tetragonal NaAgIn2S4 [I-4] by ML-DFT (r2SCAN) → isotopically pure average lattice thermal conductivity at 300 K (r2SCAN, BTE) 1.23 W/m-K